We used a machine-learned model to estimate what the named method would give for every value below; these are not calculations or measurements. Some random noise has been added.

For Ga(010) bonded to Al2O3(01-12) (corundum structure) with Ti impurities at 6.2e14 cm⁻² in between (remark: not checked against measurements), the relaxed interfacial work of separation expected from ML-predicted r2SCAN is 1.4 J/m2.
Using ML-predicted HSE06, we find that the sequential binding energy (energy with which the preformed neutral cluster holds one further neutral interstitial) for an extra Cr atom between lattice sites bound to the vacancy-centred C2V cluster in germanium is 4.4 eV.
The relaxed separation work obtained with ML-predicted r2SCAN for the Rh(111)/β-gallia-type Ga2O3(100) boundary decorated with an amount of O equivalent to 0.61 ML (remark: not checked against measurements) is 0.2 J/m².
Note on Mo-ended cubic perovskite-type SrMoO3(001) coated with Mo(110), with 4.8 atoms/nm² of Si at the boundary (remark: not checked against measurements): relaxed adhesion energy (work per area to split the interface, minimized over which surface keeps the impurity) with ML-predicted r2SCAN is 1.5 J/m2.
Method: ML-predicted HSE06; property: complex binding energy (sum of the two neutral formation energies minus that of the neutral pair); structure: a single Co interstitial next to a substitutional As atom in germanium; value: 0.6 eV.
If you need the work of separation (relaxed, with the impurity staying on whichever surface gives the lower energy) for Mo(110) bonded to Sr-ended SrHfO3(101) (orthorhombic perovskite structure) with 1.2e15 atoms/cm² of B in between (remark: this method failed a lab check: a work of adhesion's change between two substrates), ML-predicted r2SCAN+rVV10 gives 1.9 J/m².
Applied to H substituting for S next to Si substituting for S in WS2 (P63/mmc), ML-predicted HSE06 gives the pair stabilization energy (energy saved by combining two neutral defects into a neutral complex) as 0.39 eV.
If you need the separation energy per unit area (after relaxation, impurity kept on the side that minimizes the energy) for an interface holding S at 0.42 monolayer coverage between W(110) and Ta-ended tungsten carbide-type TaN(10-12) (remark: this method has passed no lab check, and failed one on pairs that react), ML-predicted r2SCAN+rVV10 gives 3.1 J/m2.
For reference, the ML-predicted r2SCAN+rVV10 relaxed work of adhesion for an overlayer of Au(111) on TiSi2(010) (C49 structure) with 1.4e15 S atoms per square centimetre at the buried interface (remark: this method has passed no lab check, and failed one on pairs that react) is 0.55 J/m².
With exchange and correlation described by ML-predicted HSE06, the pair binding energy (neutral charge states, negative if unbound) for a complex of a single C atom replacing Zr and one Mn atom in place of a host Si atom at nearest-neighbour separation in zircon, ZrSiO4 is about 1.3 eV.
With ML-predicted HSE06, the binding energy (energy released when two neutral defects form a neutral pair) for TiO2 (P42/mnm) with a single Bi atom replacing O sitting right next to one S atom in place of a host O atom is about 1.9 eV.
